Estimates, from a fitted model

# ML-estimated melting point [K]; ML-estimated Young's modulus [GPa]
lithium barium iodide (LiBaI3) is 836, 25.8
Li2ZnSiS4 is 1265, 57
BaCdGeS4 is 1313, 45.2
copper silver oxide (CuAgO) is 1216, 25.3
cadmium zinc oxide (Cd0.92Zn0.08O) is 1506, 123
SbIr is 1806, 180
calcium ruthenium sulfide (Ca4RuS6) is 1519, 70
lithium beryllium chloride (LiBeCl3) is 540, 23.3